Estimates, from a fitted model

Columns: ML-estimated total thermal conductivity [W/(m K)]; ML-estimated Vickers hardness H_V [HV]; ML-estimated formation enthalpy [eV/atom]; ML-estimated volume per atom [Å³]
Fe13H6S12 | 3.97 292 -0.42 14.11
NaHoSe2 | 2.72 174 -1.9 25.3
Cs4NiPt2F14 | 1.02 207 -2.3 17.93
Ag2NiH4(SeO5)2 | 1.10 214 -0.8 11.65
Mg2BaAs2W3O17 | 2.16 638 -2.3 13.17
NaCu2AsS4 | 1.40 267 -0.46 20.3
SbNCl6O2 | 0.90 74 -0.57 24.3
Ti2Se3 | 1.72 400 -1.3 20.0
CaAg4SO6 | 0.89 230 -1.3 14.17
Sr4Cd11As10 | 2.10 221 -0.61 25.3
Mn2IrPb | 6.4 335 -0.08 16.48
Cd2Si | 7.4 311 0.02 21.9
Zn2Fe2SiAs4O13 | 1.95 536 -1.7 12.95
Rb3NbI8O24 | 0.82 223 -0.8 16.64
BiAl3(AsO3)4 [R32] | 1.98 501 -2.1 14.42
Al0.07In0.93Sb | 5.7 275 -0.16 33.8
KCeZr0.3S1.7 | 1.54 250 -1.9 28.0
Li3Mg2PO6 | 3.33 547 -2.8 9.90
Zr2PtSe6 | 5.0 181 -1.1 23.3
TmH2S2Cl | 1.78 184 -1.3 18.06
ZrP2Se6 | 1.95 167 -0.61 27.1
Ta3Bi7Te18 | 1.10 120 -0.24 31.3
P0.7Ho0.3O2 [Fm-3m] | 3.59 627 -3.0 13.90
InTl10Te6Sb3S5 | 0.282 65 -0.31 30.3